crystal; symmetry; system; functional; remark; result
a-(Al2O3)0.538(TiO2)0.462; -; -; ML-r2SCAN+rVV10; a learned potential made the glass; formation energy relative to the pure elements -3.25 eV/atom
monoclinic ZnAu6Zr; C2/m; -; ML-r2SCAN meta-GGA; -; electrical resistivity at 300 K 26.8 μΩ cm
Co host with Tl solute at T = 900 K; -; -; ML-r2SCAN meta-GGA; -; grain boundary segregation free energy -0.90 eV
NdTe(100) on top of PdAs2(100); -; -; ML-r2SCAN+rVV10; this method failed a lab check; work of separation 1.49 J/m2
MgBeAl2Ge2N6; Cm; -; ML-r2SCAN meta-GGA; -; bulk modulus B0 190 GPa
CaBi2/Si(110) Schottky contact; -; -; ML-r2SCAN with HSE06 band edges; this method failed a lab check; barrier height ΦBn 0.67 eV
monoclinic HfSe2O6; P21/c; absolute temperature 300 K; ML-r2SCAN meta-GGA; -; isotopically pure κph 1.21 W m-1 K-1
a-Si12Se15S73 (at.%); -; -; ML-r2SCAN with HSE06's shift; "a learned potential made the glass; this method failed a lab check"; predicted Tauc bandgap Eg 2.21 eV
P63/mmc Tl(0001) on Immm Rb2PtS2(011); -; -; ML-r2SCAN+rVV10; this method failed a lab check; work of separation 0.42 J/m2
AgMg(110)/V2O5(001) (shcherbinaite type); -; -; ML-r2SCAN+rVV10; this method failed a lab check; work of separation 2.15 J/m2
AgRuS3; P3m1; -; ML-r2SCAN+rVV10; -; formation energy per atom -0.29 eV/atom
Sc2OSe2; Ibam; -; ML-r2SCAN meta-GGA; -; formation energy per atom -2.49 eV/atom